Surrogate-model predictions

A Zr–Be defect pair (Zr_La–Be_La) in A-type lanthanum oxide was studied in ML-estimated HSE06 (remark: shallow levels aren't counted), where its (0/2−) defect level above the top of the valence band equals 4.82 eV.

A Sn–Re defect pair (Sn_Ga–Re_In) in InGaZnO4 (IGZO) (P2/m, monoclinic) (ordered alloy) was studied in estimated HSE06 (remark: shallow levels aren't counted), where its (5+/4+) defect level below the bottom of the conduction band equals 2.1 eV.

Within surrogate HSE06, Ge on Ga's site next to Hf on Ga's site in wurtzite GaN (P63mc) (remark: shallow levels aren't counted) is found to have a (2+/0) defect level above the top of the valence band of 3.19 eV.

Within ML-estimated HSE06, a K–S defect pair (K_i–S_O) in Si2N2O (disilicon dinitride oxide) (Cmc21, orthorhombic) is found to have an association energy for (S_O-K_i)[−] formed from S_O[0] + K_i[−] (energy released on pairing) of 0.9 eV.

A H–Na defect pair (H_i–Na_Be) in wurtzite beryllium oxide was studied in surrogate HSE06 (remark: shallow levels aren't counted), where its (0/2−) defect level above the top of the valence band equals 6.45 eV.

An In–C defect pair (In_Al–C_O) in α-alumina was studied in estimated HSE06 (remark: shallow levels aren't counted), where its (3+/2+) defect level above the top of the valence band equals 2.12 eV.

Be on Hf's site next to Zr on Hf's site in monoclinic HfO2 (P21/c) was studied in ML-predicted HSE06 (remark: shallow levels aren't counted), where its (+/0) defect level above the top of the valence band equals 0.72 eV.

Interstitial Sb diffusion in monoclinic zirconia (1+ charge state) was studied in ML-r2SCAN, where its migration barrier equals 2.35 eV.

A Mg–Ba defect pair (Mg_In–Ba_In) in InP (indium phosphide) was studied in estimated HSE06, where its association energy for neutral pair from neutral constituents (energy released on pairing) equals 0.73 eV.

Diffusion of the I_O-v_O complex in rutile titanium dioxide (1+ charge state) was studied in ML-estimated r2SCAN, where its migration barrier equals 2.66 eV.

A vacancy–Ti defect pair (v_Y–Ti_Y) in cubic yttrium oxide was studied in ML-HSE06 (remark: shallow levels aren't counted), where its (2+/+) defect level above the top of the valence band equals 0.69 eV.

K on Si's site next to Sn on Si's site in α-quartz SiO2 (P3221) was studied in surrogate HSE06, where its association energy for neutral pair from neutral constituents (energy released on pairing) equals 0.83 eV.

Within ML-predicted HSE06, a Co–In defect pair (Co_i–In_Ga) in beta-gallium oxide (C2/m, monoclinic) is found to have an association energy for E_F at the CBM (energy released on pairing) of -0.01 eV.

Within surrogate HSE06, B on Ge's site next to Zn on Ge's site in diamond-cubic Ge (Fd-3m) is found to have an association energy for (B_Ge-Zn_Ge)[3−] formed from B_Ge[−] + Zn_Ge[2−] (energy released on pairing) of -0.6 eV.

A S–As defect pair (S_O–As_O) in MgO (magnesium oxide) was studied in ML-predicted HSE06, where its association energy for neutral pair from neutral constituents (energy released on pairing) equals 0.47 eV.

Within ML-predicted r2SCAN, interstitial B diffusion in garnet YAG (1+ charge state) is found to have a migration barrier of 1.19 eV.

A Re–Ga defect pair (Re_C–Ga_C) in 4H-silicon carbide (P63mc, hexagonal) was studied in ML-HSE06 (remark: shallow levels aren't counted), where its (2+/+) defect level above the top of the valence band equals 1.44 eV.

Interstitial P diffusion in CdTe (cadmium telluride) (1- charge state) was studied in estimated HSE06, where its migration barrier equals 0.76 eV.

A S–C defect pair (S_N–C_Al) in AlN (aluminum nitride) was studied in estimated HSE06 (remark: shallow levels aren't counted), where its (0/−) defect level below the bottom of the conduction band equals 1.27 eV.

Within ML-predicted HSE06, a P–K defect pair (P_Zr–K_Zr) in ordered Hf0.5Zr0.5O2 (Pc, monoclinic) (ordered alloy) is found to have an association energy for neutral pair from neutral constituents (energy released on pairing) of 5.11 eV.

Within ML-predicted HSE06, a Ga–C defect pair (Ga_Sn–C_Sn) in romarchite (tin monoxide) is found to have an association energy for (C_Sn-Ga_Sn)[−] formed from C_Sn[0] + Ga_Sn[−] (energy released on pairing) of 0.18 eV.

Within estimated r2SCAN, diffusion of the Zr_Si-v_Si complex in Si (silicon) (2+ charge state) is found to have a migration barrier of 2.32 eV.

Ru on Ge's site next to Sb on Si's site in zinc-blende SiGe (F-43m) (an ordered alloy) was studied in ML-HSE06, where its association energy for (Ru_Ge-Sb_Si)[−] formed from Ru_Ge[−] + Sb_Si[+] + e⁻ (energy released on pairing) equals 0.83 eV.

A N–C defect pair (N_O–C_Zn) in ZnO (zinc oxide) was studied in ML-estimated HSE06, where its association energy for E_F at midgap (energy released on pairing) equals 2.44 eV.